According to ML-r2SCAN meta-GGA, LaPt₂Be [P6₂22] has a ρ(300 K) of 39.2 μΩ·cm.

At the ML-PBEsol + spin-orbit coupling level, Ba₉Sr₃Zn₁₀Ag₅ [Cm] shows a ρ(300 K) of 127 μΩ·cm.

According to ML-r2SCAN meta-GGA, CaW3 [C2/m] has a ρ(300 K) of 39.3 μΩ·cm.

At the ML-DFT (PBEsol) level, NiTeS2 [R-3m] shows a ρ(300 K) of 33.4 μΩ·cm.

According to ML-r2SCAN meta-GGA, Mo9W6Au10N10 [P-4m2] has a ρ(300 K) of 31.5 μΩ·cm.

According to ML-r2SCAN meta-GGA, Mo₃B [Cmcm] has a ρ(300 K) of 52 μΩ·cm.

At the ML-PBEsol + spin-orbit coupling level, Ta2C [P-3m1] shows a ρ(300 K) of 15.8 μΩ·cm.

According to ML-r2SCAN meta-GGA, Nb5SiGa2 [I4/mcm] has a ρ(300 K) of 41.5 μΩ·cm.

According to ML-r2SCAN meta-GGA, MgZr₄Ir₅ [P4/mmm] has a ρ(300 K) of 25.5 μΩ·cm.

At the ML-DFT (PBEsol) level, W₄Zn₃ [R-3m] shows a ρ(300 K) of 18.7 μΩ·cm.

At the ML-DFT (PBEsol) level, YNbPbB3 [P-6m2] shows a ρ(300 K) of 18.2 μΩ·cm.

At the ML-r2SCAN meta-GGA level, HfN [P4/nmm] shows a ρ(300 K) of 19.6 μΩ·cm.

At the ML-PBEsol + spin-orbit coupling level, Sc₃Si₃Sb₂S₅ [C2/m] shows a ρ(300 K) of 39.0 μΩ·cm.

At the ML-DFT (PBEsol) level, TiSi [Fd-3m] shows a ρ(300 K) of 29.1 μΩ·cm.

At the ML-r2SCAN meta-GGA level, LaSc2GeSb2Au9 [Cm] shows a ρ(300 K) of 51 μΩ·cm.

At the ML-PBEsol + spin-orbit coupling level, SnNb₃S₆ [P6₃22] shows a ρ(300 K) of 55 μΩ·cm.

At the ML-r2SCAN meta-GGA level, DyOsGa3 [Pm-3m] shows a ρ(300 K) of 45.0 μΩ·cm.

At the ML-DFT (PBEsol) level, Sc₃Ni₈Si₄ [Fm-3m] shows a ρ(300 K) of 67 μΩ·cm.

According to ML-r2SCAN meta-GGA, Zr₆SnSi₂ [Immm] has a ρ(300 K) of 69 μΩ·cm.

According to ML-DFT (PBEsol), Os₂TaAl [P-3m1] has a ρ(300 K) of 16.5 μΩ·cm.

According to ML-r2SCAN meta-GGA, Sc₃CAs [Pnma] has a ρ(300 K) of 77 μΩ·cm.

According to ML-r2SCAN meta-GGA, Ca₆As₆Pd₉Au₅ [R-3m] has a ρ(300 K) of 61 μΩ·cm.

At the ML-PBEsol + spin-orbit coupling level, HgV₄Te₈ [F-43m] shows a ρ(300 K) of 169 μΩ·cm.

At the ML-r2SCAN meta-GGA level, Ca₂Mg₂Sc₂AlV [Cmm2] shows a ρ(300 K) of 72 μΩ·cm.